formula & space group & case & method & remark & result \\
\hline
junction between gallium phosphide and InₓAl₁₋ₓP (x = 0.25) (substrate: Al₀.₅Ga₀.₅P(001)) & - & - & ML-HSE06 with spin–orbit coupling & this method failed a lab check & valence band lineup (GaP measured from In₀.₂₅Al₀.₇₅P) 0.3 eV \\
a-Fe₆₄As₂₆Ge₁₀ & - & - & ML-r2SCAN with HSE06's shift & a learned potential made the glass; this method failed a lab check & predicted Tauc gap energy ET 2.6 eV \\
ML zirconium disulfide on a rhodium(100) electrode & - & - & ML-r2SCAN+rVV10 with HSE06 band edges & this method failed a lab check & barrier height ΦBn 0.7 eV \\
NiZrN₂ & I4₁/amd & - & ML-DFT (r2SCAN) & - & bulk modulus B 225 GPa \\
melt-quenched amorphous Ta₂O₅-TeO₂-SiO₂-TiO₂ (30.7 mol% Ta₂O₅, 19.6 mol% SiO₂ and 11.8 mol% TiO₂, balance TeO₂) & - & - & ML-r2SCAN with HSE06's shift & a learned potential made the glass; this method failed a lab check & predicted Tauc gap energy ET 4.2 eV \\
HgZnSe2 & C2/c & (101) surface & ML-DFT (r2SCAN) & - & surface energy 0.2 J m⁻² \\
LaAc₂BiThO₄Nb & P4/nmm & - & ML-hybrid DFT (HSE06) & - & predicted E_gap 0.0 eV \\
Y₂O₂Te (yttrium oxytelluride) & P2₁/m & - & ML-DFT (r2SCAN) & - & clamped-ion permittivity ε∞ computed with the r2SCAN functional 5.8 \\
dimolybdenum carbide (101) (ζ-Fe2N structure) with a tin(100) overlayer & - & - & ML-r2SCAN+rVV10 & this method failed a lab check & work of separation W_sep 2.5 J m⁻² \\
NbAgHg & Cmme & neutral Ag monovacancy, Ag-rich chemical potentials & ML-DFT (r2SCAN) & - & E_form 0.8 eV \\
HoTl(100) deposited on bismuth phosphate (101̄0) & - & - & ML-r2SCAN+rVV10 with HSE06 band edges & this method failed a lab check; 4f levels left out & barrier height ΦBn 1.7 eV \\
N in Ni at 450 K & - & - & ML-DFT (r2SCAN) & - & Gibbs free energy of grain boundary segregation -0.9 eV \\
FeAlBO₄ & Pnma & - & ML-r2SCAN+U & without LO-TO splitting & maximum zone-center phonon frequency (no LO-TO splitting) 1127 cm-1 \\
MgZn₇O₈ & Cm & Mg-site Sc & ML-hybrid DFT (HSE06) & further charges may be stable & E(+1/0) - E_VBM 2.8 eV \\
Fm-3m SnTe(110) on C2/m Ga2O3(100), fit 2 & - & - & ML-r2SCAN+rVV10 & this method failed a lab check & work of separation W_sep 0.3 J m⁻² \\
MoFeSi & P6̄2m & (112̄1) face & ML-RPBE & - & NH adsorption energy (RPBE) -0.7 eV \\
crystalline Zr3WC4 on amorphous Al2O3 & - & - & ML-DFT (r2SCAN) & a learned potential made the glass; this method failed a lab check & effective work function 3.8 eV \\
melt-quenched amorphous SnO₂-Ga₂O₃-In₂O₃-TiO₂ (16.5 mol% Ga₂O₃, 15.2 mol% TiO₂ and 10.1 mol% In₂O₃, balance SnO₂) & - & - & ML-r2SCAN+rVV10 & a learned potential made the glass & density 6.1 g/cm^3 \\
NaLiZrSe₃ & P2₁/m & - & ML-DFT (r2SCAN) & - & formation enthalpy -1.5 eV atom⁻¹ \\
4H-SiC(0001) covered by lanthanum tristannide & - & - & ML-r2SCAN with HSE06 band edges & this method failed a lab check & barrier height ΦBn 1.3 eV \\
Cu72PbSi23 & P-6m2 & - & ML-DFT (r2SCAN) & - & plasma energy 4.3 eV \\
K₂PtCl₆ (potassium hexachloroplatinate) & Fm3̄m & (110) face, from the bulk band edges & ML-hybrid DFT (HSE06) & - & ionization energy 8.2 eV \\
Pm-3m TbHg(100) on I4/mmm BaO2(001) & - & - & ML-r2SCAN+rVV10 with HSE06 band edges & this method failed a lab check; 4f levels left out & barrier height ΦBn 0.9 eV \\
Ga3Au4Al & Im-3m & (211) surface & ML-DFT (PBEsol) & - & surface energy 0.6 J m⁻² \\